Estimated by a model fitted to DFT

Task: estimate the surrogate r²SCAN+rVV10 result for cubic gallium antimonide (100) on top of orthorhombic Ba₂PdF₆(100).
Answer: work of interfacial separation 0.9 J/m^2

Q: What does surrogate r²SCAN+rVV10 give for hexagonal Nb₃Te₄(101̄0) on top of tetragonal ditungsten boride (101)?
A: The work of interfacial separation is 2.5 J/m^2.